Estimates for ideal, clean interfaces

Pm-3m NbRh3(110) grown on P63/mmc Nb2GaC(10-10) was studied in ML-estimated r²SCAN+rVV10, where its work of interfacial separation equals 3 J m-2.
F-43m CuI(111)B grown on Cmc21 Ag5SbS4(110) was studied in ML-estimated r²SCAN+rVV10, where its work of interfacial separation equals 0.4 J m-2.
Pnnm OsAs2(010) grown on P-421m BaSe3(001) was studied in ML-estimated r²SCAN+rVV10, where its work of interfacial separation equals 1.1 J m-2.
Within ML-estimated r²SCAN+rVV10, P-3m1 Co2AlSi2(11-20) grown on Fm-3m CeO2(110) (remark: this method failed a lab check: work of separation) is found to have a work of interfacial separation of 1.7 J m-2.